Estimated by a model fitted to DFT

## monoclinic HfO2 (space group P21/c), La on Hf's site next to interstitial F
surrogate HSE06 hybrid DFT results
binding energy (positive if they attract) (La_Hf(0) + F_i(0) → La_Hf–F_i(0)): 1.79 eV

## 4H-SiC (space group P63mc), vanadium (V, which isn't a vacancy) on Si's site next to interstitial Be
ML-estimated HSE06 hybrid DFT results
remark: shallow levels aren't counted
transition level below conduction band (+2/+1): 2.43 eV